Rough figures, taken from calculations and perturbed at random

Calculations on a C–C defect pair (CO–CO) in polar orthorhombic HfO2 (space group Pca21, no. 29) with approximate HSE06 (remark: C_O–C_O(+4) may not be converged; a level of C_O–C_O may be missing) yield a transition level above valence band (+4/+2) of 3.07 eV.

With approximate HSE06, we obtain for a Si–C defect pair (SiZr–CO) in monoclinic ZrO2 a binding energy (positive if they attract) (C_O(+2) + Si_Zr(0) → C_O–Si_Zr(+2)) of 3.35 eV.

With approximate HSE06, we obtain for a Ga vacancy defect (VGa) in CuAu-type In0.5Ga0.5As (ordered mixed crystal) (remark: v_Ga can rearrange into a lower defect) a transition level above valence band (-1/-2) of 0.3 eV.

Calculations on a vacancy–P defect pair (VO–PGe) in hexagonal GeO2 with approximate HSE06 yield a binding energy (positive if they attract) (P_Ge(+1) + v_O(0) → P_Ge–v_O(+1)) of -1.47 eV.

Calculations on a Si–B defect pair (SiC–BC) in 4H-SiC with approximate HSE06 yield a transition level above valence band (0/-1) of 1.29 eV.

With approximate HSE06, we obtain for a Be–As defect pair (BeGa–AsGa) in zincblende GaAs a transition level below conduction band (+1/0) of 0.54 eV.

Calculations on Zn_i diffusion in bulk 2H-WS2 (q = 0) with approximate HSE06 yield a migration barrier (within the (0 0 1) plane) of 0.97 eV.

With approximate HSE06, we obtain for N on O's site next to a vacancy of La in rhombohedral LaAlO3 (space group R-3c) a binding energy (positive if they attract) (Fermi level at the valence band's top) of 3.14 eV.

Calculations on a vacancy–N defect pair (VS–NS) in 2H-MoS2 (space group P63/mmc, no. 194) with approximate HSE06 yield a binding energy (positive if they attract) (between neutral defects) of 1.09 eV.

Calculations on B on C's site next to a vacancy of C in C (space group Fd-3m) with approximate HSE06 (remark: B_C–v_C(-3) may not be converged) yield a transition level above valence band (-2/-3) of 5.04 eV.

Calculations on a S–Mn defect pair (SN–MnGa) in wurtzite GaN (space group P63mc, no. 186) with approximate HSE06 yield a binding energy (positive if they attract) (Mn_Ga(+1) + S_N(+1) → Mn_Ga–S_N(+2)) of -0.39 eV.

With approximate HSE06, we obtain for Mg_i diffusion in hexagonal BN (q = +2) a migration barrier (within the (0 0 1) plane) of 0.97 eV.

With approximate HSE06, we obtain for a Li–Al defect pair (Li_i–Al_Ge) in α-Ge a binding energy (positive if they attract) (Fermi level at the valence band's top) of 0.69 eV.

Calculations on a La–La defect pair (LaCa–LaCa) in α-CaF2 with approximate HSE06 (remark: the host may rearrange around La_Ca–La_Ca(-2); the host may rearrange around La_Ca(-1)) yield a binding energy (positive if they attract) (La_Ca(-1) + La_Ca(-1) → La_Ca–La_Ca(-2)) of 0.52 eV.

With approximate r2SCAN, we obtain for In migration by the interstitial mechanism in Sc2O3 (space group Ia-3) (bixbyite, charge +1) a migration barrier (in all three dimensions) of 1.59 eV.

Calculations on Y substituting for Hf (YHf) in ordered Hf0.5Zr0.5O2 (space group Pc, no. 7) (ordered mixed crystal) with approximate HSE06 (remark: the host may rearrange around Y_Hf(+1)) yield a transition level above valence band (+1/0) of 0.98 eV.

With approximate HSE06, we obtain for a vacancy–As defect pair (VO–AsSi) in α-quartz SiO2 (space group P3221, no. 154) (remark: at or just beyond a band edge in HSE06) a transition level above valence band (-1/-2) of 7.82 eV.

Calculations on an O–P defect pair (O_i–P_Ge) in zincblende Si0.5Ge0.5 (ordered mixed crystal) with approximate HSE06 yield a binding energy (positive if they attract) (Fermi level at the valence band's top) of 0.24 eV.

With approximate HSE06, we obtain for a C–Be defect pair (CN–BeAl) in wurtzite AlN a binding energy (positive if they attract) (Be_Al(-1) + C_N(-1) → Be_Al–C_N(-2)) of -0.51 eV.

With approximate HSE06, we obtain for a N–Ge defect pair (N_i–Ge_Si) in diamond cubic Si (space group Fd-3m, no. 227) a transition level above valence band (+1/0) of 0.43 eV.

With approximate r2SCAN, we obtain for As_i diffusion in zincblende CdTe (q = +1) a migration barrier (in all three dimensions) of 0.68 eV.

With approximate HSE06, we obtain for a H–Be defect pair (H_i–Be_Ga) in β-Ga2O3 (space group C2/m, no. 12) a binding energy (positive if they attract) (Be_Ga(-1) + H_i(+1) → Be_Ga–H_i(0)) of 0.79 eV.

Calculations on a Zn–Hf defect pair (ZnAl–HfAl) in α-Al2O3 (space group R-3c, no. 167) with approximate HSE06 yield a transition level above valence band (+2/+1) of 0.12 eV.

With approximate HSE06, we obtain for Mn_i diffusion in bulk 2H-WSe2 (q = +2, unpaired electrons: 5) a migration barrier (within the (0 0 1) plane) of 1.07 eV.

With approximate r2SCAN, we obtain for Ta_i diffusion in zircon-type HfSiO4 (q = +2, unpaired electrons: 1) a migration barrier (along [0 0 1]) of 0.49 eV.

With approximate HSE06, we obtain for Al substituting for Si (AlSi) in sinoite (Si2N2O) a transition level above valence band (+1/0) of 0.22 eV.

Calculations on He migration by the interstitial mechanism in BeO (space group P63mc) (wurtzite, charge 0) with approximate r2SCAN yield a migration barrier (along [0 0 1]) of 1.78 eV.